Machine-learning estimates, not calculations

Ca(111) on top of TiAl-terminated Ti₃AlC(111)
functional: ML-predicted r2SCAN+rVV10
remark: this method has passed no lab check, and failed one on pairs that react
separation work: 2.03 J/m2

Pt₂Ge₃(001) covered by Ho(101̄0)
functional: ML-predicted r2SCAN+rVV10
ideal work of separation (W_sep): 3.59 J/m2

Cu(111) on top of Li₂O(111)
functional: ML-predicted r2SCAN+rVV10
remark: this method failed a lab check: a work of adhesion's change between two substrates
separation work: 0.63 J/m2

NbC(100) covered by FeNi₃(100)
functional: ML-predicted r2SCAN+rVV10
ideal work of separation (W_sep): 3.45 J/m2

Sr₂NI(0001) covered by Nb₅Se₄(100)
functional: ML-predicted r2SCAN+rVV10
remark: this method failed a lab check: work of separation
ideal work of separation (W_sep): 0.52 J/m2

Al(001) on top of LaPO₄(001)
functional: ML-predicted r2SCAN+rVV10
remark: this method failed a lab check: a work of adhesion's change between two substrates
separation work: 0.68 J/m2

SrS(100) covered by AgLaOS(102)
functional: ML-predicted r2SCAN+rVV10
ideal work of separation (W_sep): 0.64 J/m2

Pm-3m FeNi3(111) on P63/mcm Zr5Al3C(0001)
functional: ML-predicted r2SCAN+rVV10
ideal work of separation (W_sep): 3.82 J/m2

Fm-3m Th(100) on P63/mmc Ru(10-11)
functional: ML-predicted r2SCAN+rVV10
ideal work of separation (W_sep): 4.28 J/m2

Hf₅Al₃N(0001) covered by Co₂FeAl(111)
functional: ML-predicted r2SCAN+rVV10
ideal work of separation (W_sep): 4.6 J/m2

rhombohedral Al₂O₃(0001) covered by HfIr₃(111)
functional: ML-predicted r2SCAN+rVV10
remark: this method failed a lab check: work of separation
ideal work of separation (W_sep): 2.15 J/m2

P6222 NbGe2(10-10) on I41md NbP(103)
functional: ML-predicted r2SCAN+rVV10
ideal work of separation (W_sep): 2.56 J/m2

Mg₂PN₃(100) covered by Sm(0001)
functional: ML-predicted r2SCAN+rVV10
remark: this method failed a lab check: work of separation
ideal work of separation (W_sep): 1.52 J/m2

RuB₂(100) covered by Pt(110)
functional: ML-predicted r2SCAN+rVV10
ideal work of separation (W_sep): 4.64 J/m2

Cu₂GeTe₃(101) covered by Lu(0001)
functional: ML-predicted r2SCAN+rVV10
ideal work of separation (W_sep): 2.38 J/m2

Sr(101̄0) covered by Mg(0001)
functional: ML-predicted r2SCAN+rVV10
ideal work of separation (W_sep): 1.04 J/m2

P63/mmc Tm(0001) on I41md NbAs(001)
functional: ML-predicted r2SCAN+rVV10
ideal work of separation (W_sep): 3.65 J/m2

cubic La(100) covered by NiSb(101̄1)
functional: ML-predicted r2SCAN+rVV10
ideal work of separation (W_sep): 3.08 J/m2

PbI₂(0001) [4H polytype] covered by BaS₃(101)
functional: ML-predicted r2SCAN+rVV10
ideal work of separation (W_sep): 0.24 J/m2

SrSn(010) covered by CoPt(101)
functional: ML-predicted r2SCAN+rVV10
ideal work of separation (W_sep): 1.79 J/m2

Mo₃Al₂C(100) covered by LaS(100)
functional: ML-predicted r2SCAN+rVV10
ideal work of separation (W_sep): 2.11 J/m2

Ca(001) on B-ended ScB2(11−21) (aluminium diboride structure)
functional: ML-predicted r2SCAN+rVV10
remark: this method has passed no lab check, and failed one on pairs that react
separation work: 2.56 J/m2

Rh(001) on BN(0001) (layered boron nitride structure)
functional: ML-predicted r2SCAN+rVV10
remark: this method failed its lab check
separation work: 0.69 J/m2

rhombohedral InSe(0001) covered by LaRh₂(111)
functional: ML-predicted r2SCAN+rVV10
remark: this method failed a lab check: work of separation
ideal work of separation (W_sep): 1.32 J/m2